Estimates for ideal, clean interfaces

surrogate r2SCAN+rVV10 run on cubic LuPd(100)/cubic rubidium hexachloroplatinate (100) interface (remark: this method failed a lab check: work of separation) finished: work of separation = 1.93 J m-2
surrogate r2SCAN+rVV10 run on niobium(110) on top of lithium oxide (111) (remark: this method failed a lab check: a work of adhesion's change between two substrates) finished: work of separation = 0.66 J m-2
surrogate r2SCAN+rVV10 run on iridium(111) on top of Mg-ended potassium magnesium fluoride (001) (remark: this method failed a lab check: a work of adhesion's change between two substrates) finished: work of separation = 0.57 J m-2
surrogate r2SCAN+rVV10 run on Pnma Pt2Ge3(100) on 4H SiC(10-10) (remark: this method failed a lab check: work of separation) finished: work of separation = 2.91 J m-2
surrogate r2SCAN+rVV10 run on hexagonal tungsten carbide (10-11)/tetragonal Hf3Si2(110) interface finished: work of separation = 4.44 J m-2
surrogate r2SCAN+rVV10 run on β-Mo2N(100)/orthorhombic potassium cuprate(III) (010) interface (remark: this method failed a lab check: work of separation) finished: work of separation = 0.33 J m-2
surrogate r2SCAN+rVV10 run on antiperovskite Ti3AlC(100)/zinc-blende zinc telluride (100) interface (remark: this method failed a lab check: work of separation) finished: work of separation = 1.75 J m-2
surrogate r2SCAN+rVV10 run on P-4m2 CdZnTe2(001) [zincblende (100)] on Fm-3m SnF3(100) finished: work of separation = 0.46 J m-2
surrogate r2SCAN+rVV10 run on AlB2-type yttrium disilicide (11-20)/rhombohedral alumina(0001) interface (remark: this method failed a lab check: work of separation) finished: work of separation = 1.33 J m-2
surrogate r2SCAN+rVV10 run on hexagonal Nb5N6(0001)/cubic HfPdSn(100) interface (remark: this method failed a lab check: work of separation) finished: work of separation = 2.2 J m-2
surrogate r2SCAN+rVV10 run on P63/mmc La(0001) on R-3 ZnGeO3(0001) (remark: this method failed a lab check: work of separation) finished: work of separation = 2.09 J m-2
surrogate r2SCAN+rVV10 run on CsCl-type YbIn(110)/cubic barium fluoride (110) interface (remark: this method failed a lab check: work of separation) finished: work of separation = 0.8 J m-2